# Surrogate-model predictions for possibly hypothetical materials (not simulated directly)

According to ML-r2SCAN+rVV10, orthorhombic BiSbTe<sub>6</sub>Rh<sub>4</sub> (Imm2) has a formation energy from the elements of -0.4 eV/atom. At the ML-r2SCAN+rVV10 with HSE06 band edges level, Be (0001) on top of CdBr<sub>2</sub> (0001) [4H polytype] (remark: this method failed a lab check) shows a Schottky barrier to the conduction band of 1.3 eV. At the ML-r2SCAN+rVV10 with HSE06 band edges level, Ba<sub>2</sub>NF (0001) on a CuGaS<sub>2</sub> (110) substrate shows a barrier height for holes going from Ba<sub>2</sub>NF to CuGaS<sub>2</sub> of 0.9 eV. At the ML-r2SCAN meta-GGA level, amorphous Ca91Hf9 oxide (remark: a learned potential made the glass) shows a static relative permittivity of 14.